Estimates, from a fitted model

compound | ML-estimated melting point [K]
Ta3BiCO11 1534
Dy26In9Co8 (No. 127) 1168
SrBi2O4 1174
KIn2Se6 (No. 71) 858
RuIrO4 1683
AgBi(PTe3)2 753
Mn2PCl2 990
EuIn 1235
AgS3Sb 758
LaMgPb2 1256
K2Fe2Te3Br20 535
ordered K0.5Rb0.5HSe4 552
germanous chloride 415
SOF2 164
Y26Ir8Ga9 1408
NdCuCrSeO7 1469
CaCo2 (P6/mmm) 1341
tellurium(II) chloride 481
Nb0.94Ta0.06As2 1804
Pd3Si 1529
molybdenum(IV) fluoride 663
Ge4Cl10 311
Tl2MoF12 505
Cr3Te2 1361